Machine-learning estimates, not calculations

ML-predicted r²SCAN+rVV10 gives hexagonal TaS2(0001) on cubic NaBr(100) (remark: this method failed a lab check: work of separation) an interfacial work of separation of 0.3 J/m^2.
ML-predicted r²SCAN+rVV10 gives cubic SnF3(100) on rock-salt NiO(100) an interfacial work of separation of 0.8 J/m^2.
ML-predicted r²SCAN+rVV10 gives trigonal IrGe4(0001) on monoclinic Nb6C5(11-1) an interfacial work of separation of 3.4 J/m^2.
ML-predicted r²SCAN+rVV10 predicts that Pm-3m Cu3Au(111) on P63/mmc CrSb(0001) has an interfacial work of separation of 2.3 J/m^2.
ML-predicted r²SCAN+rVV10 gives Fm-3m Co(111) on I4/mmm La2BiO2(103) an interfacial work of separation of 1.7 J/m^2.
ML-predicted r²SCAN+rVV10 predicts that P4/nmm BiOBr(001) on R-3m RbLaS2(10-14) has an interfacial work of separation of 0.3 J/m^2.
ML-predicted r²SCAN+rVV10 predicts that Fd-3m LaRh2(100) on Pm-3m K3OI(100) (remark: this method failed a lab check: work of separation) has an interfacial work of separation of 1.7 J/m^2.
ML-predicted r²SCAN+rVV10 gives Fm-3m Pt(110) on R-3m BaSiF6(11-20) (remark: this method failed a lab check: work of separation) an interfacial work of separation of 0.4 J/m^2.
ML-predicted r²SCAN+rVV10 predicts that cubic ZrRu(110) on tetragonal HfH2(101) has an interfacial work of separation of 2.9 J/m^2.
ML-predicted r²SCAN+rVV10 predicts that cubic ScPt(110) on hexagonal TiB2(10-12) has an interfacial work of separation of 3.2 J/m^2.
ML-predicted r²SCAN+rVV10 predicts that Fm-3m Al(110) on Immm V3B4(110) has an interfacial work of separation of 3.2 J/m^2.
ML-predicted r²SCAN+rVV10 gives R-3c FeBO3(10-11) on I4/mmm Na2HgO2(001) an interfacial work of separation of 0.9 J/m^2.
ML-predicted r²SCAN+rVV10 predicts that tetragonal SrAu2O4(112) on tetragonal Ba2ZrO4(110) has an interfacial work of separation of 1.3 J/m^2.
ML-predicted r²SCAN+rVV10 predicts that Cu3Au(111) on LaAlO3(10−10) (rhombohedral perovskite structure) (remark: this method failed a lab check: a work of adhesion's change between two substrates) has an interfacial work of separation of 0.9 J/m^2.
ML-predicted r²SCAN+rVV10 predicts that cubic ZrRu(100) on fcc Cu(110) has an interfacial work of separation of 3.5 J/m^2.
ML-predicted r²SCAN+rVV10 predicts that cubic YIr2(110) on tetragonal Hf3Ge2(100) has an interfacial work of separation of 4.5 J/m^2.